Surrogate-model predictions

P6/mmm LaCu2(0001) on Pm-3m ScRh3(111); estimated r²SCAN+rVV10; work of separation 3.29 J/m²